triclinic Sr₂TiWO₆ (P1̄) by ML-HSE06+D3 → predicted electronic band gap 0.4 eV
monoclinic CsHgAlSe₃ (P2₁/c), V_Se⁰, Se-rich regime by ML-r2SCAN+rVV10 → formation energy E_f 1.6 eV
tetragonal K₂MoF₆ (I4/mmm) by ML-HSE06 → predicted electronic band gap 2.3 eV
amorphous Ta79Al21 oxide by ML-r²SCAN (remark: a learned potential made the glass) → low-frequency dielectric constant 15
FrSc5Se8 (C2/m), temperature: 300 by ML-r2SCAN+rVV10 → direction-averaged phonon thermal conductivity of the isotopically pure crystal at room temperature from the Boltzmann transport equation with r2SCAN 1.7 W m⁻¹ K⁻¹
hexagonal ScZrN (P6₃mc) by ML-r²SCAN → predicted electronic band gap 0.0 eV
orthorhombic GdTi₆Nb₃PIr (Pnma) by ML-r²SCAN → bulk modulus B 137 GPa
BaMg2Sb2 (I4/mmm), (103) surface, from the bulk band edges by ML-HSE06 → valence band maximum below the vacuum level 3.9 eV